crystal; space group; case; method; remark; result
cobalt in ruthenium at 550 K; -; -; ML-DFT-r2SCAN; -; free energy of solute segregation to grain boundaries -0.3 eV
Na₂BaTe₂; P2₁2₁2; -; ML-DFT-r2SCAN; -; ε∞ (r2SCAN) 4.9
CaTiNiO₄; I4mm; -; ML-DFT-r2SCAN; -; compression modulus 171 GPa
Pt6ZnAl8; R-3; -; ML-DFT-r2SCAN; -; Drude plasma frequency 5.1 eV
amorphous SiO₂/HfO₂ stack with an oxide layer whose cations are 50% barium and 50% samarium; -; -; ML-DFT-r2SCAN; "a learned potential made the glass; this method failed a lab check; the HfO2 is largely crystalline"; Vt shift -1.00 V
(10-10) DyPdPt surface; P-62m; -; ML-DFT-r2SCAN; -; γ_surf 1.5 J/m^2
P6₃/m PrBr₃(10-10) on top of P2₁ Te₂O₅(001); -; -; ML-r2SCAN+rVV10 with HSE06 band edges; 4f levels left out; barrier height for holes going from the film to the substrate 1.2 eV
Sr₆CaHf(BO₃)₆; R-3; at 300 K; ML-DFT-r2SCAN; -; lattice thermal conductivity κl in the absence of isotopic disorder 1.4 W m⁻¹ K⁻¹
Ag₂ZnIn₂S₅; Cm; Li_Zn defect; ML-r2SCAN with HSE06 band edges; further charges may be stable; acceptor level (0/1-) above Ev 0.1 eV
CsPr₁₄Al₃Te₁₂Se₁₄; I4₁22; -; ML-r2SCAN+rVV10; without LO-TO splitting; ω_max(Γ) 337 1/cm
CsNaHfTe3; C2/c; Gd on Hf's site, in the growth that favours it most; ML-r2SCAN with HSE06 band edges; further charges may be stable; formation energy (EF = Eg/2) 0.1 eV
Mn₅Nb(PO₄)₆; P1; -; ML-DFT-r2SCAN; -; formation enthalpy -2.4 eV atom⁻¹